{"formula": "Sr3BiN(110) [Pm-3m]/Si(100) [Fd-3m]", "xc": "ML-r²SCAN+rVV10 with HSE06 band edges", "valence-band offset (Sr3BiN minus Si) [eV]": 0.30}
{"formula": "Ba3La2O5Se", "sg": "P4/mmm", "case": "300 K", "xc": "ML-DFT (r2SCAN)", "lattice thermal conductivity κ_pure of isotopically pure material [W m⁻¹ K⁻¹]": 1.58}
{"formula": "MoNiSbIn", "sg": "F-43m", "xc": "ML-DFT (r2SCAN)", "ωp [eV]": 3.21}
{"formula": "HfRhPtIn", "sg": "I-4m2", "case": "(110) surface", "xc": "ML-RPBE", "Cl adsorption energy (RPBE) [eV]": -1.59}
{"formula": "Sr3Al2Sn2", "sg": "Immm", "case": "(001) surface", "xc": "ML-DFT (r2SCAN)", "surface energy per unit area [J/m2]": 0.41}
{"formula": "MgTa2SnO8", "sg": "C2/m", "xc": "ML-DFT (r2SCAN)", "average linear thermal expansion coefficient at 300 K [ppm/°C]": 5.0}
{"formula": "RuO2(100) [P42/mnm]/NiO(100) [Fm-3m] stack", "xc": "ML-r²SCAN+rVV10", "remark": "this method failed a lab check", "work of separation [J/m2]": 1.39}
{"formula": "Hf2Ti2N3", "sg": "I4/mmm", "xc": "ML-DFT (PBEsol)", "G [GPa]": 139}
{"formula": "SrMg2AuSn", "sg": "I4mm", "xc": "ML-DFT (r2SCAN)", "ωp [eV]": 4.81}
{"formula": "PbTiO3/PbTi0.5Hf0.5O3 heterojunction (substrate: AgTaO3(001))", "xc": "an ML model of a dielectric-dependent hybrid + SOC", "remark": "this method failed a lab check", "valence-band offset (PbTiO3 minus PbHf0.5Ti0.5O3) [eV]": 0.08}
{"formula": "Ge3Pt2Ga", "sg": "Fd-3m", "xc": "ML-DFT (r2SCAN)", "G [GPa]": 31.2}
{"formula": "amorphous Nb–Al–P–O (20.1 at.% Nb, 9.7 at.% Al, 1.6 at.% P and 68.7 at.% O)", "xc": "ML-DFT (r2SCAN)", "remark": "a learned potential made the glass", "static dielectric constant ε0": 15.2}
{"formula": "Na2ZnSiO4 (sodium zinc orthosilicate)", "sg": "Pna21", "xc": "ML-hybrid DFT (HSE06)", "predicted energy band gap [eV]": 5.11}
{"formula": "Y3CuGeSe7", "sg": "P63", "case": "V(Ge) defect, in the growth environment that most promotes this defect", "xc": "ML-r²SCAN with HSE06 band edges", "remark": "further charges may be stable", "defect formation enthalpy with the Fermi energy at midgap [eV]": 2.86}
{"formula": "I-42d SiO2(001) on Fm-3m Al(100)", "xc": "ML-r²SCAN+rVV10", "remark": "this method failed a lab check", "work of separation [J/m2]": 1.72}
{"formula": "C14H20O3S", "sg": "C2", "xc": "ML-hybrid DFT (HSE06)", "predicted energy band gap [eV]": 5.16}
{"formula": "Sc2ZrRu", "sg": "Cmcm", "xc": "ML-DFT (r2SCAN)", "E_f [eV atom⁻¹]": -0.33}
{"formula": "a-SiO2/a-HfO2 interface with CeO_x interlayer", "xc": "ML-DFT (r2SCAN)", "remark": "a learned potential made the glass; this method failed a lab check; the HfO2 is largely crystalline", "Vth shift [V]": -0.486}
{"formula": "RuAl(110)/MoS2 monolayer", "xc": "ML-r²SCAN+rVV10", "unrelaxed work of separation W_sep [J/m2]": 1.64}
{"formula": "SiO2/HfO2 (amorphous, oxide dipole layer with Nd/P = 50/50)", "xc": "ML-DFT (r2SCAN)", "remark": "a learned potential made the glass; this method failed a lab check; the HfO2 is largely crystalline", "Vth shift [V]": -0.439}
{"formula": "Ge0.6875Si0.3125/AlP0.0625As0.9375 heterojunction (substrate: Si0.71875Ge0.28125(001))", "xc": "ML-HSE06 + SOC", "remark": "this method failed a lab check", "conduction-band offset (AlAs0.9375P0.0625 minus Si0.3125Ge0.6875) [eV]": -0.13}
{"formula": "Cs2PAu2Se5", "sg": "Cc", "xc": "ML-r²SCAN+rVV10", "mh* [mₑ]": 2.69}
{"formula": "Al5C3N(0001) [P63/mmc]/MgB7(010) [Imma]", "xc": "ML-r²SCAN+rVV10 with HSE06 band edges", "valence-band offset (Al5C3N minus MgB7) [eV]": -0.73}
{"formula": "HfZr2FeRh2Al3", "sg": "Amm2", "xc": "ML-r²SCAN, quasi-harmonic to first order", "αV/3 at 300 K (r2SCAN) [ppm/°C]": 8.8}